Surrogate-model predictions

compound & symmetry & case & method & result \\
\hline
α-Al2O3 & R-3c & first-neighbour pair formed by a single Mo atom replacing Al and Mo substituting for Al & ML-HSE06 & binding energy of the pair in charge state +6 -3.26 eV \\
wurtzite AlN & - & N at an interstitial site and Mn occupying one Al site side by side & surrogate HSE06 & pair binding energy (Mn_Al(-1) + N_i(0) → Mn_Al–N_i(-1)) 1.23 eV \\
wurtzite ZnO & P63mc & carbon in place of one oxygen atom next to sulfur at an oxygen site & ML-estimated HSE06 & binding energy (positive if they attract) (Fermi level at the conduction band's bottom) 0.24 eV \\
bixbyite In2O3 & Ia-3 & nearest-neighbor pair of a chlorine atom at an interstitial site and a tin atom occupying an indium site & surrogate HSE06 & binding energy in the neutral charge state -0.45 eV \\
wurtzite GaN & - & O interstitial adjacent to a single Li interstitial & ML-estimated HSE06 & binding energy (positive if they attract) (Fermi level at the conduction band's bottom) 1.5 eV \\
bulk 2H-MoS2 & - & nearest-neighbor pair of magnesium at a molybdenum site and a C_S substitution & ML-estimated HSE06 & complex binding energy for total charge 0 1.37 eV \\
zinc-blende InP & - & C at a site normally held by P with Sc occupying one In site as its nearest neighbour & ML-HSE06 & binding energy (positive if they attract) (C_P(-1) + Sc_In(0) + h⁺ → C_P–Sc_In(0)) 0 eV \\
beta-Ga$_2$O$_3$ & - & pair made of Al on the Ga site and vanadium in an interstitial position & ML-estimated HSE & binding energy of the complex (energy cost of separating the pair) for Al$_{\mathrm{Ga}}^{0}$ + vanadium$_{\mathrm{i}}^{0}$ ⇌ (Al$_{\mathrm{Ga}}$-vanadium$_{\mathrm{i}}$)$^{0}$ 0.02 eV \\
β-Si3N4 & - & complex of Sn substituting for Si and a C_i interstitial & surrogate HSE06 & binding energy (positive if they attract) (Fermi level at the valence band's top) 0.37 eV \\
diamond cubic Si & - & nearest-neighbor pair of a nickel interstitial and a platinum atom occupying a silicon site & ML-HSE06 & binding energy (positive if they attract) (Pt_Si(+1) + Ni_i(0) → Pt_Si–Ni_i(+1)) 0.39 eV \\
monoclinic HfO2 & - & single Al atom replacing Hf adjacent to the Mo-on-Hf substitution & surrogate HSE06 & stabilization energy of the pair in Al_Hf(-1) + Mo_Hf(+1) → Al_Hf–Mo_Hf(0) 0.4 eV \\
4H-CSi & - & In-for-Si substitution next to a vanadium-for-Si substitution & ML-estimated DFT-HSE06 & complex binding energy for (In$_\text{Si}$–vanadium$_\text{Si}$)[−] formed from In$_\text{Si}$[−] + vanadium$_\text{Si}$[0] (positive if bound) 0.19 eV \\